Ni2YBa (space group No. 38) was studied in ML-DFT-r2SCAN, where its bulk modulus B equals 34 GPa. Within ML-DFT-r2SCAN, MgTa4Si2NiGe (space group No. 35) is found to have a bulk modulus B of 182 GPa. Si16H18Cu3N2O18P4 (space group No. 2) was studied in ML-r2SCAN+rVV10, where its bulk modulus B equals 19 GPa. Ba5AlGeSb (space group Cmmm) was studied in ML-DFT-r2SCAN, where its bulk modulus B equals 22 GPa. SnCoBaF6 (space group No. 143) was studied in ML-DFT-r2SCAN, where its bulk modulus B equals 43 GPa. Au2CaLaSi4 (space group No. 99) was studied in ML-r2SCAN+rVV10, where its bulk modulus B equals 92 GPa. Within ML-DFT-r2SCAN, Au2Ni5Mg (space group No. 139) is found to have a bulk modulus B of 161 GPa. Within ML-r2SCAN+rVV10, NMg2GeSe4 (space group No. 121) is found to have a bulk modulus B of 49 GPa. Within ML-DFT-r2SCAN, InTa2Ti2 (space group No. 139) is found to have a bulk modulus B of 137 GPa. Ga3CoRu2Sc3 (space group No. 189) was studied in ML-DFT-r2SCAN, where its bulk modulus B equals 126 GPa. InLa2Si (space group No. 123) was studied in ML-DFT-r2SCAN, where its bulk modulus B equals 55 GPa. Al3PtMg2 (space group No. 187) was studied in ML-DFT-r2SCAN, where its bulk modulus B equals 94 GPa. IrBiCoO6 (space group No. 163) was studied in ML-DFT-r2SCAN, where its bulk modulus B equals 111 GPa. Ba2CuO2Te (space group P4/mmm) was studied in ML-DFT-r2SCAN, where its bulk modulus B equals 64 GPa. NaNbCl6 (space group P21/c) was studied in ML-r2SCAN+rVV10, where its bulk modulus B equals 16 GPa. Within ML-r2SCAN+U, Mn4Si5O15 (space group No. 155) is found to have a bulk modulus B of 94 GPa. Zr2Al6Zn2GaPd (space group P63/mmc) was studied in ML-DFT-r2SCAN, where its bulk modulus B equals 111 GPa. Within ML-r2SCAN+rVV10, BiIn2FeS6 (space group P21/m) is found to have a bulk modulus B of 34 GPa. InScZnO4 (space group No. 74) was studied in ML-DFT-r2SCAN, where its bulk modulus B equals 159 GPa. Within ML-DFT-r2SCAN, Pd3AgS4 (space group No. 223) is found to have a bulk modulus B of 111 GPa. YMg6Zn4 (space group P-6m2) was studied in ML-DFT-r2SCAN, where its bulk modulus B equals 54 GPa. Bi4Zn4Ca3 (space group No. 71) was studied in ML-DFT-r2SCAN, where its bulk modulus B equals 44 GPa. Within ML-DFT-r2SCAN, HfGe2 (space group No. 180) is found to have a bulk modulus B of 124 GPa. Within ML-DFT-r2SCAN, Nb3Be2Si2 (space group R3m) is found to have a bulk modulus B of 186 GPa.